Surrogate-model predictions for real and hypothetical materials (not calculations):

compound & space group & theory & remark & highest zone-center phonon [cm-1] \\
\hline
Ac$_2$H$_2$TeSe & P-3m1 & ML-HSEsol & without LO-TO splitting & 970 \\
Zr$_2$Mn$_6$As$_3$Au$_{16}$ & P4/mmm & ML-r²SCAN & without LO-TO splitting & 214 \\
GdOS & I4/mmm & ML-r2SCAN+rVV10 & without LO-TO splitting & 577 \\
KCu$_2$AsS$_3$ & P-1 & ML-r²SCAN & without LO-TO splitting & 381 \\